{"formula": "interface of MgS with In0.3125Al0.1875Ga0.5P grown on Ge(110)", "xc": "ML-HSE06+SOC", "remark": "this method failed a lab check", "barrier height for electrons going from MgS to In0.3125Al0.1875Ga0.5P [eV]": -0.3}
{"formula": "Cd0.25Mg0.75S0.3125Se0.6875/Zn0.875Mg0.125S0.375Se0.625 on In0.25Al0.75As(001)", "xc": "ML-HSE06+SOC", "remark": "this method failed a lab check", "barrier height for electrons going from Cd0.25Mg0.75S0.3125Se0.6875 to Zn0.875Mg0.125S0.375Se0.625 [eV]": 0.0}
{"formula": "interface of In0.625Ga0.375As0.875Sb0.125 with Al0.75In0.25As grown on GaSb(001)", "xc": "ML-HSE06+SOC", "remark": "this method failed a lab check", "barrier height for electrons going from In0.625Ga0.375As0.875Sb0.125 to In0.25Al0.75As [eV]": 0.9}
{"formula": "interface of Mg0.75Cd0.25Se with Mg0.5Zn0.5Te grown on GaAs(001)", "xc": "ML-HSE06+SOC", "remark": "this method failed a lab check", "barrier height for electrons going from Cd0.25Mg0.75Se to Zn0.5Mg0.5Te [eV]": 0.4}